Machine-learning estimates, not calculations

At the surrogate r2SCAN+rVV10 level, α-Al(111)/rutile-type CoF2(101) (remark: this method failed a lab check: work of separation) shows a work per unit area to separate the interface into two free surfaces of 1.1 J m-2. At the surrogate r2SCAN+rVV10 level, tetragonal Ta5Si3(110)/hexagonal Pd2Ge(11-21) shows a work per unit area to separate the interface into two free surfaces of 3.9 J m-2.